ML estimates for real and hypothetical materials (not calculations)

ReHfNdSbO8 in P312, trigonal was studied in ML-r2SCANh, where its static dielectric constant equals 16.6.

Y3Sc5Ga2Se10O5 in P-3m1 was studied in ML-r2SCAN meta-GGA (remark: without LO-TO splitting), where its highest zone-center phonon frequency equals 633 cm⁻¹.

Within ML-r2SCAN meta-GGA, a crystalline Cr3Pt gate on HfO2, with 4.5 interfacial O atoms per nm² (remark: a learned potential made the glass) is found to have a unrelaxed work of separation of 2.73 J/m².

Within ML-r2SCAN meta-GGA, NbZn4Fe4Ni5Au2 in I41/a is found to have a shear modulus of 48.7 GPa.

Within ML-DFT (PBEsol), Cu6Ga4Mn2Ge3 in P4/mmm, tetragonal is found to have an estimated band gap of 0.00 eV.

Within ML-r2SCAN meta-GGA, PdRh2Si3 in P212121, orthorhombic is found to have a formation energy of -0.68 eV per atom.

Within ML-r2SCAN+rVV10 with HSE06 band edges, rhombohedral RbPrSe2(10-14) on orthorhombic perovskite GdGaO3(001) (remark: 4f levels left out) is found to have a valence offset (film less substrate) of 1.96 eV.

Within ML-r2SCAN meta-GGA, the (111) face of ordered TiAlTe0.8S1.2N in Pmmm, orthorhombic is found to have a work function of 5.24 eV.